Estimates for ideal, clean interfaces

With ML-predicted r²SCAN+rVV10, we obtain for P4/mbm V3B2(201) on I4/mmm Pt2Si(100) a work of interfacial separation of 4.24 J m-2.

With ML-predicted r²SCAN+rVV10, we obtain for ScPt₃(110) (Pm3̄m) with a HoTe(100) (Fm3̄m) overlayer a work of interfacial separation of 2.77 J m-2.

Calculations on Fm-3m ScS(100) on Pm-3m CuAu3(100) with ML-predicted r²SCAN+rVV10 yield a work of interfacial separation of 1.75 J m-2.

With ML-predicted r²SCAN+rVV10, we obtain for Ga₂O₃(100) (C2/m) with a LiPb(112̄0) (R3̄m) overlayer (remark: this method failed a lab check: work of separation) a work of interfacial separation of 0.73 J m-2.

Calculations on Fd-3m ZrW2(110) on Pm-3m HoRh(110) with ML-predicted r²SCAN+rVV10 yield a work of interfacial separation of 3.68 J m-2.

With ML-predicted r²SCAN+rVV10, we obtain for Co₂FeAl(100) (Fm3̄m) with a Ba₃SnO(100) (Pm3̄m) overlayer a work of interfacial separation of 2.29 J m-2.

With ML-predicted r²SCAN+rVV10, we obtain for SrCN₂(011̄2) (R3̄m) with a PtCoO₂(011̄2) (R3̄m) overlayer (remark: this method failed a lab check: work of separation) a work of interfacial separation of 0.85 J m-2.

With ML-predicted r²SCAN+rVV10, we obtain for Pd₅B₂(100) (C2/c) with a NbIr₃(110) (Pm3̄m) overlayer a work of interfacial separation of 4.52 J m-2.

Calculations on P63/mmc Zr2InN(10-10) on I4/mmm ZrH2(112) with ML-predicted r²SCAN+rVV10 yield a work of interfacial separation of 2.35 J m-2.

With ML-predicted r²SCAN+rVV10, we obtain for F-43m CuI(100) on P-3m1 MgCl2(0001) a work of interfacial separation of 0.16 J m-2.

Calculations on Sr₂NBr(101̄4) (R3̄m) with a V(110) (Im3̄m) overlayer with ML-predicted r²SCAN+rVV10 (remark: this method failed a lab check: work of separation) yield a work of interfacial separation of 1.46 J m-2.

With ML-predicted r²SCAN+rVV10, we obtain for Ga₂O₃(100) (C2/m) with a ZrRu(110) (Pm3̄m) overlayer (remark: this method failed a lab check: work of separation) a work of interfacial separation of 1.74 J m-2.

With ML-predicted r²SCAN+rVV10, we obtain for InGaAs₂(100) (P4̄m2) [zincblende (110)] with a LuRh₂(110) (Fd3̄m) overlayer (remark: this method failed a lab check: work of separation) a work of interfacial separation of 2.67 J m-2.

Calculations on CuGaSe₂(110) (I4̄2d) with a Hf₅Si₃(101̄0) (P6₃/mcm) overlayer with ML-predicted r²SCAN+rVV10 (remark: this method failed a lab check: work of separation) yield a work of interfacial separation of 2.59 J m-2.

With ML-predicted r²SCAN+rVV10, we obtain for ScAlO₃(001) (Pnma) with a HfO₂(110) (Fm3̄m) overlayer a work of interfacial separation of 2.29 J m-2.

With ML-predicted r²SCAN+rVV10, we obtain for P42/mnm IrO2(100) on Fd-3m LaRu2(100) a work of interfacial separation of 4.42 J m-2.